Estimates for ideal, clean interfaces

ML-predicted r²SCAN+rVV10 run on CoSn2(101) with an α-W(100) overlayer finished: ideal work of separation (W_sep) = 3.66 J/m2
ML-predicted r²SCAN+rVV10 run on Fm-3m Li2Te(111) on P-3m1 MgO2H2(0001) finished: ideal work of separation (W_sep) = 0.34 J/m2
ML-predicted r²SCAN+rVV10 run on P-4m2 AlInAs2(100) [zincblende (110)] on R-3m BaTiF6(01-12) finished: ideal work of separation (W_sep) = 0.62 J/m2
ML-predicted r²SCAN+rVV10 run on CaTiSiO5(100) with a Ti3Al(20-21) overlayer (remark: this method failed a lab check: work of separation) finished: ideal work of separation (W_sep) = 2.06 J/m2